A fitted model's guesses for real and hypothetical materials (not calculations):

PbTiO$_3$/BaGe$_{0.75}$Ti$_{0.25}$O$_3$ interface (substrate: SrZrO$_3$(001)) | an ML model of a dielectric-dependent hybrid + SOC (remark: this method failed a lab check) | conduction band offset (second layer relative to the first layer): -0.4 eV
Na(110) on top of antifluorite-type Na$_2$O(110) | ML-r2SCAN+rVV10 (remark: this method failed a lab check) | interfacial cleavage energy: 0.6 J/m2
W3Fe2Rh [P-3m1], (21-32) surface | ML-DFT-r2SCAN | workfunction: 4.5 eV
Mg$_2$CdTeS$_2$ [Cmc2$_1$] | ML-r2SCAN+rVV10 (remark: without LO-TO splitting) | highest Γ-point phonon frequency: 343 cm⁻¹